Ca4ScIr5 in P4/mmm, Sc and Ca on each other's sites, charge: 0
functional: ML-DFT-r2SCAN
energy to exchange two nearby atoms: 0.12 eV

Ba14Ti13H4O38 in #6
functional: ML-r2SCAN+U
bulk modulus: 108 GPa

rhombohedral GeSb2Te4(0001) with an AlB2-type YbSi2(11-20) overlayer
functional: ML-r2SCAN+rVV10 with HSE06 band edges
remark: this method failed a lab check
electron barrier: -0.20 eV

(110)-oriented Al10In3N9 surface in #121
functional: ML-RPBE
adsorption energy of H by RPBE: -0.60 eV

LiBeVO4 in #82
functional: ML-r2SCAN+rVV10
estimated band gap: 3.96 eV

a-Se-Ga-Si-Ge (29 at.% Ga, 13 at.% Si and 9 at.% Ge, balance Se)
functional: ML-DFT-r2SCAN
remark: a learned potential made the glass
static dielectric constant: 12.9

glassy Si12.7Y12Ti10.6O64.7
functional: ML-DFT-HSE06
remark: a learned potential made the glass
estimated gap with tail states: 4.58 eV

Zr3MnPbO8 in #13, Pb vacancy migration, ion charge: 2, path: the easiest
functional: ML-r2SCAN+rVV10 on a learned potential's paths
migration barrier: 1.98 eV